# A fitted model's guesses for possibly hypothetical materials (not calculations)

Calculations on monoclinic Sr3Ag2Ga4 in C2/m with ML-r²SCAN yield a plasmonic quality factor −ε1/ε2 at 633 nm of 0.65.

Calculations on tetragonal Y2AgAu3Al4 in P-4m2 with ML-r²SCAN yield a plasmonic quality factor −ε1/ε2 at 633 nm of 0.59.

With ML-r²SCAN, we obtain for rhombohedral MnCuAu4Al2 in R-3m a plasmonic quality factor −ε1/ε2 at 633 nm of 0.54.

With ML-r²SCAN, we obtain for orthorhombic Ta5Mn in Cmmm a plasmonic quality factor −ε1/ε2 at 633 nm of 0.07.

Calculations on CoZnSr in P4/nmm with ML-r²SCAN yield a plasmonic quality factor −ε1/ε2 at 633 nm of 0.27.

With ML-r²SCAN, we obtain for ErScGa4Ag in Pmc21 a plasmonic quality factor −ε1/ε2 at 633 nm of 0.05.

Calculations on tetragonal Zr4RhTi in I422 with ML-r²SCAN yield a plasmonic quality factor −ε1/ε2 at 633 nm of 0.29.

With ML-r²SCAN, we obtain for tetragonal Lu2Co2Pb in P4/mbm a plasmonic quality factor −ε1/ε2 at 633 nm of 0.06.

With ML-r²SCAN, we obtain for Sc3Ir2Mg in Cmmm a plasmonic quality factor −ε1/ε2 at 633 nm of 0.21.

Calculations on tetragonal Sc2ZnSi3Pd9 in I-42m with ML-r²SCAN yield a plasmonic quality factor −ε1/ε2 at 633 nm of 0.15.

With ML-r²SCAN, we obtain for orthorhombic Ga2PtAg3 in Pmm2 a plasmonic quality factor −ε1/ε2 at 633 nm of 0.83.

With ML-r²SCAN, we obtain for monoclinic HfMgZr2Ti2Co4 in P2/m a plasmonic quality factor −ε1/ε2 at 633 nm of 0.00.

With ML-r²SCAN, we obtain for tetragonal Co5ZnAl2 in I4/mmm a plasmonic quality factor −ε1/ε2 at 633 nm of 0.26.

With ML-r²SCAN, we obtain for orthorhombic Sr3CaIn12Pt2 in Pmm2 a plasmonic quality factor −ε1/ε2 at 633 nm of 0.42.

With ML-r²SCAN, we obtain for hexagonal SrPd6Sc4 in P-6m2 a plasmonic quality factor −ε1/ε2 at 633 nm of 0.18.

With ML-r²SCAN, we obtain for hexagonal Y3Al2Cu3 in P-62m a plasmonic quality factor −ε1/ε2 at 633 nm of 0.21.

Calculations on SrMnCo6 in Pnma with ML-r²SCAN yield a plasmonic quality factor −ε1/ε2 at 633 nm of 0.24.

With ML-r²SCAN, we obtain for orthorhombic LaMg7Al5 in Imm2 a plasmonic quality factor −ε1/ε2 at 633 nm of 0.98.

Calculations on trigonal Ti8C3As2Ge3 in P-3m1 with ML-r²SCAN yield a plasmonic quality factor −ε1/ε2 at 633 nm of 0.02.

Calculations on La2MgSn5 in Cmmm with ML-r2SCAN+rVV10 yield a plasmonic quality factor −ε1/ε2 at 633 nm of 0.52.

Calculations on rhombohedral Li2V3N4 in R-3m with ML-r²SCAN yield a plasmonic quality factor −ε1/ε2 at 633 nm of 0.05.

Calculations on tetragonal Zr4Cu3Si in I4/mmm with ML-r²SCAN yield a plasmonic quality factor −ε1/ε2 at 633 nm of 0.10.

Calculations on triclinic Ca13Zn2 in P-1 with ML-r²SCAN yield a plasmonic quality factor −ε1/ε2 at 633 nm of 1.95.

With ML-r²SCAN, we obtain for rhombohedral Sc4Si2PdAu in R-3m a plasmonic quality factor −ε1/ε2 at 633 nm of 0.00.

With ML-r²SCAN, we obtain for tetragonal Sc4BiZn3 in P4/mmm a plasmonic quality factor −ε1/ε2 at 633 nm of 0.02.

With ML-r²SCAN, we obtain for monoclinic NbB3 in C2/c a plasmonic quality factor −ε1/ε2 at 633 nm of 0.22.

With ML-r²SCAN, we obtain for rhombohedral MgV3Pt3Pb in R3m a plasmonic quality factor −ε1/ε2 at 633 nm of 0.01.

With ML-r²SCAN, we obtain for Zr6Zn5CuAgAu3 in P4/mmm a plasmonic quality factor −ε1/ε2 at 633 nm of 0.11.

Calculations on Pd3Cu2Sn in Cmmm with ML-r²SCAN yield a plasmonic quality factor −ε1/ε2 at 633 nm of 0.49.

With ML-r²SCAN, we obtain for GeInNi in P4/nmm a plasmonic quality factor −ε1/ε2 at 633 nm of 0.09.

With ML-r²SCAN, we obtain for trigonal Y7Si3Pd3 in P-3m1 a plasmonic quality factor −ε1/ε2 at 633 nm of 0.06.

With ML-r²SCAN, we obtain for Zr3BiTe in P4/nmm a plasmonic quality factor −ε1/ε2 at 633 nm of 0.01.